ML-r2SCAN gives cubic Sr6Ca6AlIr6 (Im-3, no. 204) an enthalpy of formation of -0.25 eV atom⁻¹.
ML-r2SCAN gives Ca2RhPt3Si4 (P-4m2) an enthalpy of formation of -1.04 eV atom⁻¹.
ML-r2SCAN gives trigonal Au4CuGa7 (P-3m1, no. 164) an enthalpy of formation of -0.13 eV atom⁻¹.
ML-r2SCAN gives tetragonal TcAuPt6 (P4/mmm, no. 123) an enthalpy of formation of -0.08 eV atom⁻¹.